Machine-learning estimates, not calculations

{"compound": "AlN", "space_group": "P63mc", "system": "migration of interstitial Sb, wurtzite, charge +1", "method": "surrogate r2SCAN", "migration barrier [eV]": 1.47}